crystal & symmetry & method & effective mass (holes) [m0] \\
\hline
USc2I4Br2 & P-1, triclinic & ML-r2SCAN+U & 4.6 \\